Estimates for ideal, clean interfaces

ML-estimated r2SCAN+rVV10 gives Zr(0001) (P6_3/mmc) grown on CaPtF6(01-12) (R-3) (remark: this method failed a lab check: work of separation) a work of separation of 7.2 J/m². ML-estimated r2SCAN+rVV10 gives Fddd Ag2SO4(001) on I4/mmm Rb2HgO2(001) a work of separation of 0.4 J/m². ML-estimated r2SCAN+rVV10 predicts that Fm-3m Mg2Ge(110) on Fm-3m RbCl(110) has a work of separation of 0.6 J/m². ML-estimated r2SCAN+rVV10 gives RuB2(110) (Pmmn) grown on Pt2Si(101) (I4/mmm) a work of separation of 2.9 J/m². ML-estimated r2SCAN+rVV10 gives AuSn4(001) (Ccce) grown on InGaO3(0001) (P6_3/mmc) (remark: this method failed a lab check: work of separation) a work of separation of 0.9 J/m². ML-estimated r2SCAN+rVV10 predicts that Nb6C5(11-1) (C2/m) grown on AlInAs2(100) (P-4m2) [zincblende (110)] (remark: this method failed a lab check: work of separation) has a work of separation of 2 J/m². ML-estimated r2SCAN+rVV10 predicts that PrPt2(100) (Fd-3m) grown on LiOH(001) (P4/nmm) (remark: this method failed a lab check: work of separation) has a work of separation of 0.9 J/m². ML-estimated r2SCAN+rVV10 gives Cs(110) (Im-3m) grown on PtGe2(101) (Pnnm) a work of separation of 1 J/m². ML-estimated r2SCAN+rVV10 gives Ru(10-11) (P6_3/mmc) grown on TbAs(100) (Fm-3m) a work of separation of 3 J/m². ML-estimated r2SCAN+rVV10 gives P6/mmm ZrB2(10-11) on C2/m Ni3Sn4(20-1) a work of separation of 2.6 J/m². ML-estimated r2SCAN+rVV10 predicts that K(110) on LaScO3(010) (orthorhombic perovskite structure) (remark: this method failed a lab check: a work of adhesion's change between two substrates) has a work of separation of 0.8 J/m². ML-estimated r2SCAN+rVV10 gives Ir(100) (Fm-3m) grown on Pt(111) (Fm-3m) a work of separation of 5 J/m². ML-estimated r2SCAN+rVV10 gives MgSb2O6(100) (P4_2/mnm) grown on BP(100) (F-43m) a work of separation of 3.7 J/m². ML-estimated r2SCAN+rVV10 predicts that Zn(0001) on Nb2O5(111) (B-type pentoxide structure) (remark: this method failed a lab check: a work of adhesion's change between two substrates) has a work of separation of 0.5 J/m². ML-estimated r2SCAN+rVV10 gives ZnSe(110) (F-43m) grown on Mg2Ge(110) (Fm-3m) a work of separation of 0.7 J/m². ML-estimated r2SCAN+rVV10 gives SnO2(100) (P4_2/mnm) grown on RbLuSe2(10-14) (R-3m) a work of separation of 0.9 J/m². ML-estimated r2SCAN+rVV10 gives Pm-3m CoAl(110) on Fm-3m Co2MnGe(111) a work of separation of 4.3 J/m². ML-estimated r2SCAN+rVV10 gives Pm-3m Ti3AlN(100) on I-42d CuGaSe2(110) (remark: this method failed a lab check: work of separation) a work of separation of 1.6 J/m². ML-estimated r2SCAN+rVV10 gives TiO2(100) (P4_2/mnm) grown on GdTaO4(010) (P2/c) a work of separation of 1.2 J/m². ML-estimated r2SCAN+rVV10 gives MgPd(110) (Pm-3m) grown on NiSi2(110) (Fm-3m) a work of separation of 2.5 J/m². ML-estimated r2SCAN+rVV10 predicts that LuMg(111) (Pm-3m) grown on MoS2(0001) (P6_3/mmc) (remark: this method failed a lab check: work of separation) has a work of separation of 1.6 J/m². ML-estimated r2SCAN+rVV10 gives Si3N4(10-10) (P6_3/m) grown on CaP(10-10) (P-62m) a work of separation of 3.1 J/m². ML-estimated r2SCAN+rVV10 predicts that Ag(111) (Fm-3m) grown on CsAuCl3(112) (I4/mmm) (remark: this method failed a lab check: work of separation) has a work of separation of 0.8 J/m². ML-estimated r2SCAN+rVV10 gives Pt3Ge2(001) (Pnma) grown on Cu2MgSiS4(010) (Pmn2_1) (remark: this method failed a lab check: work of separation) a work of separation of 0.6 J/m². ML-estimated r2SCAN+rVV10 predicts that Cr3C2(001) (Pnma) grown on LaRh2(111) (Fd-3m) has a work of separation of 3.1 J/m². ML-estimated r2SCAN+rVV10 predicts that CuAu(110) (P4/mmm) grown on Ti5Si4(001) (P4_12_12) has a work of separation of 3.2 J/m². ML-estimated r2SCAN+rVV10 predicts that V3S(100) (I-42m) grown on MgB2(10-11) (P6/mmm) has a work of separation of 3.3 J/m². ML-estimated r2SCAN+rVV10 predicts that Pd(111) on LaGaO3(010) (orthorhombic perovskite structure) (remark: this method failed a lab check: a work of adhesion's change between two substrates) has a work of separation of 1.9 J/m². ML-estimated r2SCAN+rVV10 predicts that Nb4N5(100) (I4/m) grown on Ba2ZnAs2(010) (Ibam) (remark: this method failed a lab check: work of separation) has a work of separation of 1 J/m². ML-estimated r2SCAN+rVV10 predicts that MoSi2(001) (I4/mmm) grown on IrO2(110) (P4_2/mnm) has a work of separation of 4.1 J/m². ML-estimated r2SCAN+rVV10 gives TiW(110) (Fd-3m) [bcc (110)] grown on FeSi(110) (P2_13) (remark: this method failed a lab check: work of separation) a work of separation of 4.8 J/m². ML-estimated r2SCAN+rVV10 predicts that Fm-3m PtSn2(111) on P-31m SrSb2O6(11-20) (remark: this method failed a lab check: work of separation) has a work of separation of 1 J/m².